* Ga<sub>2</sub>SiTe<sub>5</sub> (space group C2/m, No. 12): ML-r2SCAN+rVV10 formation enthalpy -0.2 eV/atom
* P4/mmm Sr2Nb5O9(001) on Cmc21 Si2N2O(110): ML-r2SCAN+rVV10 (remark: this method failed a lab check) separation work 2.0 J/m^2